Surrogate-model predictions

tetragonal V8N(100)/orthorhombic Zn2SnO4(001) [spinel (100)] by ML-estimated r2SCAN+rVV10 (remark: this method failed a lab check: work of separation) => work of separation 3.14 J/m²